Surrogate-model predictions

formula	space group	case	theory	remark	transition level above valence band (+1/0) [eV]
4H-SiC	P63mc	complex of manganese on the silicon site and substitutional silicon on the carbon sublattice	ML-predicted HSE06	shallow levels aren't counted	1.39